Estimates, from a fitted model

# ML-estimated characteristic Debye temperature [K]; ML-estimated volume per atom [Å³]
In0.96Si0.04, 125 26.1
PtGaNb, 311 17.57
AuBi₂, 140 26.7
Ta₀.₉₂Hf₀.₀₈, 251 18.51
AuLaSi₃, 358 19.15
CuZnTe₂ (I-42d), 203 26.3
PtCuSm (P-62m), 215 19.04
Ni₄LaAs₁₂, 351 17.71
InRb₃P₂, 170 35.5
Ba₂CuTe₀.₃₃W₀.₆₇O₆, 344 13.57
Mo₀.₉₃Re₀.₀₇ (Im-3m), 446 15.45
Co₀.₈Fe₁.₂CrGa, 417 12.11
LaFePO₀.₉₆F₀.₀₄, 362 16.80
Zn₄PrSb₁₂, 222 27.1
TiFeP, 541 12.44
Y₃Sb₄Rh₃, 276 21.3
CaH₂Ge₂, 370 15.55
Al₄Yb, 349 20.1
SmZn2Sb2, 225 25.0
La₀.₉₇Sm₀.₀₃IrAl₄Si₂, 409 18.23
Mo₅PPt₂, 325 14.66
P₁₁Au₃, 311 19.56
InAs₀.₈₇Sb₀.₁₃, 238 28.7
Ca2MgPd2 (P4/mbm), 263 22.8